Machine-learning estimates, not calculations

{"compound": "3C-CSi", "space_group": "F-43m", "system": "Cr_i-N_i pair", "method": "ML-predicted HSE06 hybrid DFT", "remark": "shallow levels aren't counted", "(+/0) donor level above the valence band [eV]": 1.87}
{"compound": "rutile O2Sn", "space_group": "P4_2/mnm", "system": "W_Sn-Ni_i pair", "method": "estimated HSE06 hybrid DFT", "remark": "shallow levels aren't counted", "(3+/2+) triple donor level above the valence band [eV]": 1.33}
{"compound": "beta-Ga2O3", "space_group": "C2/m", "system": "As on Ga's site next to C on O's site", "method": "ML-HSE06 hybrid DFT", "remark": "shallow levels aren't counted", "(2+/+) double donor level above the valence band [eV]": 2.45}
{"compound": "diamond (C)", "system": "B_C-O_i pair", "method": "ML-estimated HSE06 hybrid DFT", "remark": "shallow levels aren't counted", "(-/3-) transition level above the valence band [eV]": 5.12}